This document contains no calculations or measurements, only machine-learned estimates of what each named method would give. Some random noise has been added.

When Tl(0001) bonded to ζ-Fe2N-type Mo2C(110) with Ti at a dose of 8.4e14 cm^-2 in between (remark: this method has passed no lab check, and failed one on pairs that react) is treated with ML-estimated r2SCAN+rVV10, the interfacial work of separation (both surfaces relaxed, impurity retained by the one that binds it more strongly) is 2.6 J/m².
Within the ML-estimated HSE06 approximation, the neutral-pair binding energy for Li at a site normally held by Si as a nearest neighbour of one As atom in place of a host Si atom in SiGe, ordered as zinc blende (the real alloy is random) takes the value about 1.50 eV.
The minimum segregation energy (interface minus semiconductor interior, at the most favourable site) for the Nb_i defect sitting between the Os (hcp) film and the Si(110) surface (remark: an idealized interface), according to ML-estimated r2SCAN, is -1.7 eV.
For a system consisting of Ru on the Ge sublattice with a single Hf interstitial as its nearest neighbour in SiGe, ordered as zinc blende (the real alloy is random) (remark: all defects neutral), the ML-estimated HSE06 defect-defect binding energy is 2.1 eV.
For N occupying one Si site at the interface between Sb and SiGe(110) (remark: an idealized interface), the segregation energy per dopant atom at the ML-estimated r2SCAN level of theory is about -1.4 eV.
Our ML-estimated HSE06 estimate of the binding energy of the added interstitial for an extra N atom between lattice sites bound to the In4V complex in Si (Fd-3m) (remark: all defects neutral) is 2.0 eV.
As for Sn on a host lattice site at the plane of contact between Ti (hcp) and Si(110) (remark: an idealized interface), the interfacial dopant segregation energy with ML-estimated r2SCAN comes out at -0.5 eV.
ML-estimated HSE06 puts the pair binding energy for the 1NN complex of Be occupying one Zn site with an interstitial Pt atom in zinc-blende ZnTe (remark: all defects neutral) at 0.8 eV.
